Rough figures, taken from calculations and perturbed at random

Ca on Hf's site next to La on Hf's site in monoclinic HfO2 in P21/c was studied in approximate hybrid DFT (HSE06) (remark: the host may rearrange around Ca_Hf–La_Hf(0); the host may rearrange around Ca_Hf–La_Hf(-1)), where its transition level above valence band (0/-1) equals 0.99 eV.
A Hᵢ-Nᵢ pair in AlN was studied in approximate hybrid DFT (HSE06), where its transition level above valence band (+1/0) equals 2.08 eV.